Properties predicted by machine learning (not simulated directly)

Calculations on a (001)-oriented SrY₃Rh₄ surface in Pmm2 with an ML model of the study of adsorption in HSE06 (starting from r2SCAN's structures) yield a HSE06 ΔE_ads(F) of -1.94 eV.

Calculations on amorphous Cr oxynitride with 34% N with ML-r2SCAN+rVV10 (remark: a learned potential made the glass) yield an elastic modulus (E) of 116 GPa.

With ML-HSE06, we obtain for CoMnTi₂O₆ in R3 a shear elastic modulus of 74 GPa.

Calculations on a film of a-Ta₀.₇In₀.₃O₂.₂ on 4H-SiC with ML-r2SCAN with hybrid band edges (remark: a learned potential made the glass; this method failed a lab check) yield a conduction-band offset ΔEc (Ta₀.₇In₀.₃O₂.₂ relative to 4H-SiC) of 0.05 eV.

Calculations on Ti₂Nb₂V₂Si₃C₃ in P4/mmm with ML-r²SCAN yield a shear elastic modulus of 130 GPa.

With ML-RPBE, we obtain for the (11-20) surface of CsYCr2O8 in R3 a C adsorption energy (RPBE) of 4.36 eV.

With ML-r²SCAN, we obtain for TaW₃N₆ in P-31m an E_form of -0.63 eV/atom.

With an ML model of a dielectric-dependent hybrid + SOC, we obtain for the PbHfO₃–KTaO₃ heterointerface on a (001) PbHfO₃ substrate (remark: this method failed a lab check) a VBO (PbHfO₃ − KTaO₃) of 0.67 eV.

Calculations on a (010)-oriented Cd₂BeSe₃ surface in Cmc2₁ with ML-r2SCAN+rVV10 yield a valence band maximum below the vacuum level of 6.08 eV.

Calculations on a (010)-oriented PrHo₂Mg₃In₆ surface in Amm2 with ML-r²SCAN yield a workfunction of 3.78 eV.

With ML-r2SCAN with HSE06 band edges, we obtain for ZrC on c-BN(001) (remark: this method failed a lab check) an electron injection barrier of 3.24 eV.

With ML-r²SCAN, we obtain for a (0001)-oriented Al₂V₆SbMo₂Pt₆ surface in R-3m a workfunction of 4.64 eV.

Calculations on the Ge–Si₀.₃₁₂₅Ge₀.₆₈₇₅ heterointerface on a (110) Si substrate with ML-HSE06 + SOC (remark: this method failed a lab check) yield a VBO (Ge − Si₀.₃₁₂₅Ge₀.₆₈₇₅) of 0.36 eV.

Calculations on a P6/mmm AlB₂(10-12) contact to F-43m SiC(110) with ML-r2SCAN+rVV10 with HSE06 band edges (remark: this method failed a lab check) yield an electron injection barrier of 0.54 eV.

Calculations on YPb₂/GaN(000-1) with ML-r2SCAN with HSE06 band edges (remark: this method failed a lab check) yield an electron injection barrier of 0.60 eV.

Calculations on the KTa₀.₅Nb₀.₅O₃–SrHf₀.₅Sn₀.₅O₃ heterointerface on a (001) BiGa₀.₇₅In₀.₂₅O₃ substrate with an ML model of a dielectric-dependent hybrid + SOC (remark: this method failed a lab check) yield a VBO (KTa₀.₅Nb₀.₅O₃ − SrHf₀.₅Sn₀.₅O₃) of 0.48 eV.

Calculations on CuCeAuSb in F-43m with ML-r2SCAN+rVV10 yield an estimated bandgap energy of 0.00 eV.

With ML-HSE06, we obtain for SrMn(SiO₄)₂ in P-3 an estimated bandgap energy of 1.77 eV.

With ML-r2SCAN with HSE06 band edges, we obtain for Li on Cd's site in Cu2CdSiS4 in Pmn21 (in the growth that favours it most) (remark: further charges may be stable) a formation energy (EF = Eg/2) of -0.24 eV.

With ML-r2SCAN+U, we obtain for K₂FeAlO₄ in I-4 (absolute temperature 300 K) a monoisotopic lattice thermal conductivity of 2.06 W m⁻¹ K⁻¹.

With ML-r²SCAN, we obtain for Y₂ZrPd₉ in P4/mmm a bulk modulus of 152 GPa.

With ML-r2SCAN+rVV10 with HSE06 band edges, we obtain for R-3c Al2O3(01-12) on P-4m2 InGaAs2(001) [zincblende (100)] a VBO (Al₂O₃ − InGaAs₂) of -3.90 eV.

With ML-HSE06 with spin-orbit coupling where it matters, over all directions, we obtain for CuGaSn₂As₄ in I-4 a conduction-band effective mass of 0.054 m0.

With ML-r²SCAN, we obtain for Al and S on each other's sites in BeAl₂S₄ in I-42m (charge: 0) an energy required to interchange two atoms on nearby lattice sites of 8.55 eV.

With ML-r2SCAN+rVV10, we obtain for BiMo2S7 in I4/mmm a bulk modulus of 48.5 GPa.

Calculations on the P6₃/mmc YCuO₂(11-20)/Fd-3m Si(110) interface, fit 3 with ML-r2SCAN+rVV10 with HSE06 band edges yield a VBO (YCuO₂ − Si) of -1.60 eV.

With ML-r²SCAN, we obtain for Ba₆Pd₃Pt₃Rh₃Au in Cm an E_form of -0.56 eV/atom.

Calculations on rhenium in copper at 450 K with ML-r²SCAN yield a ΔG_seg at grain boundaries of -0.27 eV.

Calculations on a (010)-oriented HgCdSe₂ surface in Cmmm with ML-r2SCAN+rVV10 yield a valence band maximum below the vacuum level of 5.76 eV.

With ML-r2SCAN+rVV10 with HSE06 band edges, we obtain for Ir(111) on K-ended KMgF3(001) (cubic perovskite structure) an electron injection barrier of 6.16 eV.

With ML-r²SCAN, we obtain for Tb₂IrZn in P2₁/m an E_form of -0.72 eV/atom.

Calculations on Zr₃Sc₂Ga₂₀Mo₅ in P3m1 with ML-r²SCAN yield a plasma energy of 2.13 eV.